Task: estimate the ML-r2SCAN, quasi-harmonic to first order result for O12 Sc1 W3 Y1 (I4/m).
Answer: average linear CTE at 300 K (r2SCAN) 5.3 ×10⁻⁶ K⁻¹

Task: estimate the ML-r2SCAN result for Ga1 Ge1 N1 O2 (C2/m).
Answer: α_V/3 at 300 K 5.2 ×10⁻⁶ K⁻¹

Task: estimate the ML-r2SCAN, quasi-harmonic to first order result for Mg2 S4 Ti1 (P2₁/c).
Answer: average linear CTE at 300 K (r2SCAN) 13.5 ×10⁻⁶ K⁻¹

Q: What does ML-r2SCAN give for Ir1 Pt2 Rh1 (R3m)?
A: The α_V/3 at 300 K is 8.5 ×10⁻⁶ K⁻¹.

Task: estimate the ML-r2SCAN result for As7 Ge8 O1 (Fm3̄m).
Answer: α_V/3 at 300 K 10.8 ×10⁻⁶ K⁻¹

Task: estimate the ML-r2SCAN, quasi-harmonic to first order result for LiAl3 (P63/mmc).
Answer: average linear CTE at 300 K (r2SCAN) 20.0 ×10⁻⁶ K⁻¹

Q: What does ML-r2SCAN, quasi-harmonic to first order give for Ga1 Hf3 N3 Th2 (Cmcm)?
A: The average linear CTE at 300 K (r2SCAN) is 7.2 ×10⁻⁶ K⁻¹.

Q: What does ML-r2SCAN give for Tm5Mg10Sb5S12O18 (I4/m)?
A: The α_V/3 at 300 K is 8.5 ×10⁻⁶ K⁻¹.

Task: estimate the ML-r2SCAN, quasi-harmonic to first order result for Au3 Mg1 Sb5 (Imm2).
Answer: average linear CTE at 300 K (r2SCAN) 11.7 ×10⁻⁶ K⁻¹

Task: estimate the ML-r2SCAN+rVV10, quasi-harmonic to first order result for LuYMgS4 (Imma).
Answer: average linear CTE at 300 K (r2SCAN) 6.5 ×10⁻⁶ K⁻¹

Task: estimate the ML-r2SCAN, quasi-harmonic to first order result for BiAu3O6 (C2/m).
Answer: average linear CTE at 300 K (r2SCAN) 8.0 ×10⁻⁶ K⁻¹

Q: What does ML-r2SCAN+rVV10 give for Bi1 Cs3 Ge8 (Pmm2)?
A: The α_V/3 at 300 K is 21.8 ×10⁻⁶ K⁻¹.

Task: estimate the ML-r2SCAN result for Ru2 Te10 Th6 V2 W1 (P4/mmm).
Answer: α_V/3 at 300 K 10.9 ×10⁻⁶ K⁻¹

Task: estimate the ML-r2SCAN, quasi-harmonic to first order result for LaRh6B4 (P6/mmm).
Answer: average linear CTE at 300 K (r2SCAN) 7.6 ×10⁻⁶ K⁻¹

Q: What does ML-r2SCAN, quasi-harmonic to first order give for GdNbRu2 (P4/mmm)?
A: The average linear CTE at 300 K (r2SCAN) is 7.8 ×10⁻⁶ K⁻¹.

Q: What does ML-r2SCAN give for In3 Rh4 Ta1 (P4/mmm)?
A: The α_V/3 at 300 K is 10.6 ×10⁻⁶ K⁻¹.